According to ML-r2SCAN+rVV10, the 1L GaSe/Re(10-10) interface has an unrelaxed work of separation W_sep of 2.01 J/m².

According to ML-r2SCAN with HSE06 band edges, ZrIr3 deposited on GaAs(001) (remark: this method failed a lab check) has a Schottky barrier to the conduction band of 0.53 eV.